Estimated by a model fitted to DFT

Si-I, silver–gold complex (Ag_Si–Au_Si) | ML-predicted HSE06 | Eb (isolated defects minus complex) for Ag_Si⁰ + Au_Si⁰ → (Ag_Si–Au_Si)⁰ 1.72 eV
SiC (F-43m), As migration by the interstitial mechanism, 3C, charge -1 | ML-HSE06 | migration barrier 1.85 eV
diamond-cubic Ge (Fd-3m), As on Ge's site next to interstitial Mn | ML-HSE06 | Eb (isolated defects minus complex) for Fermi level at the valence band maximum -0.41 eV
cubic BAs (F4̄3m), arsenic–vacancy complex (As_B–V_As) | ML-HSE06 (remark: shallow levels aren't counted) | acceptor ionization energy (0/−1) 1.54 eV
HfO₂ (Pca2₁), vacancy–lithium complex (V_O–Liᵢ) | ML-estimated HSE06 | Eb (isolated defects minus complex) for V_O⁻² + Liᵢ⁺¹ → (V_O–Liᵢ)⁻¹ 1.64 eV
monoclinic ZrO2 (P21/c), Al on Zr's site next to interstitial O | surrogate HSE06 (remark: shallow levels aren't counted) | (+1/0) thermodynamic transition level above the valence band edge 1.45 eV
B1 MgO, arsenic–scandium complex (As_Mg–Sc_Mg) | ML-estimated HSE06 (remark: shallow levels aren't counted) | (+3/+2) thermodynamic transition level above the valence band edge 2.05 eV
alpha-SnO (P4/nmm), fluorine–silicon complex (F_O–Si_Sn) | ML-estimated HSE06 | Eb (isolated defects minus complex) for F_O⁺¹ + Si_Sn⁰ → (F_O–Si_Sn)⁺¹ 0.08 eV
ZrHfO₄ (Pc), beryllium–titanium complex (Be_Hf–Ti_Hf), alloy in an ordered configuration | surrogate HSE06 | Eb (isolated defects minus complex) for Be_Hf⁺¹ + Ti_Hf⁰ → (Be_Hf–Ti_Hf)⁺¹ 0.43 eV
zincblende GaP (F4̄3m), Sbᵢ diffusion, charge state +1 | surrogate r2SCAN | migration barrier 0.87 eV
rutile GeO2 (P42/mnm), Al on Ge's site next to Li on Ge's site | estimated HSE06 (remark: shallow levels aren't counted) | acceptor ionization energy (0/−1) 0.94 eV
ZB GaAs, strontium–nickel complex (Sr_Ga–Niᵢ) | ML-predicted HSE06 | Eb (isolated defects minus complex) for neutral defects 0.71 eV
cubic Sc₂O₃ (Ia3̄), carbon–lithium complex (C_O–Li_Sc) | ML-estimated HSE06 (remark: shallow levels aren't counted) | (+4/+2) thermodynamic transition level above the valence band edge 2.48 eV
Si3N4 (P63/m), Mn migration by the interstitial mechanism, β-phase, charge +1 | surrogate HSE06 | migration barrier 0.16 eV
cubic Y₂O₃, germanium–carbon complex (Ge_Y–Cᵢ) | ML-HSE06 | Eb (isolated defects minus complex) for Ge_Y⁻¹ + Cᵢ⁰ → (Ge_Y–Cᵢ)⁻¹ 2.03 eV
wurtzite GaN, yttrium–fluorine complex (Y_Ga–Fᵢ) | surrogate HSE06 | Eb (isolated defects minus complex) for Y_Ga⁰ + Fᵢ⁺¹ → (Y_Ga–Fᵢ)⁺¹ 0.55 eV
ZnO (P63mc), Nb migration by the vacancy mechanism, wurtzite, on Zn's site, paired with a vacancy of Zn, charge 0 | ML-estimated HSE06 | migration barrier 1.71 eV
CuAu-I ordered InGaAs2 (P-4m2), W on In's site next to a vacancy of In, an ordered alloy | surrogate HSE06 | Eb (isolated defects minus complex) for neutral defects 1.74 eV
In2O3 (Ia-3), W migration by the vacancy mechanism, bixbyite, on In's site, paired with a vacancy of In, charge 0 | ML-predicted r2SCAN | migration barrier 3.38 eV
beta-Ga₂O₃ (C2/m), chromium–oxygen complex (Crᵢ–Oᵢ) | ML-estimated HSE06 (remark: shallow levels aren't counted) | acceptor ionization energy (0/−1) 3.68 eV
Al2O3 (C2/m), Ta migration by the interstitial mechanism, θ-phase, charge +5 | ML-predicted r2SCAN | migration barrier 2.33 eV
molybdenite (MoS₂) (P6₃/mmc), zinc–hydrogen complex (Zn_Mo–Hᵢ) | ML-predicted HSE06 | Eb (isolated defects minus complex) for Fermi level at the valence band maximum 0.8 eV
zincblende AlAs (F4̄3m), Geᵢ diffusion, charge state 0 | surrogate r2SCAN | migration barrier 0.91 eV
cuprite Cu₂O, cadmium–cadmium complex (Cd_Cu–Cd_Cu) | ML-estimated HSE06 | Eb (isolated defects minus complex) for Cd_Cu⁰ + Cd_Cu⁰ → (Cd_Cu–Cd_Cu)⁰ 0.55 eV
CaF₂ (Fm3̄m), sodium–silicon complex (Na_Ca–Si_Ca) | ML-estimated HSE06 | Eb (isolated defects minus complex) for Na_Ca⁻¹ + Si_Ca⁺² → (Na_Ca–Si_Ca)⁺¹ 1.06 eV
2H-WSe₂, fluorine–selenium complex (F_Se–Se_W) | ML-HSE06 | Eb (isolated defects minus complex) for F_Se⁰ + Se_W⁻¹ → (F_Se–Se_W)⁻¹ 1.22 eV
WS2 (P63/mmc), As migration by the interstitial mechanism, bulk 2H, charge +3 | ML-HSE06 | migration barrier 1.37 eV
InGaZnO4 (P2/m), vacancy of In next to interstitial O, an ordered alloy | ML-predicted HSE06 | Eb (isolated defects minus complex) for V_In⁻³ + Oᵢ⁰ → (V_In–Oᵢ)⁻³ 0.7 eV
zincblende CdTe (F4̄3m), cadmium-vacancy-assisted migration of cadmium-site yttrium, charge state -1 | estimated r2SCAN | migration barrier 1.27 eV
rutile TiO2 (P42/mnm), Mo on Ti's site next to interstitial O | ML-predicted HSE06 | Eb (isolated defects minus complex) for neutral defects 1.58 eV
alpha-quartz SiO₂, gallium–hydrogen complex (Ga_Si–Hᵢ) | ML-HSE06 (remark: shallow levels aren't counted) | (+1/0) thermodynamic transition level above the valence band edge 0.23 eV
LaAlO3 (R-3c), Cr migration by the interstitial mechanism, rhombohedral, charge +4 | ML-estimated r2SCAN | migration barrier 2.1 eV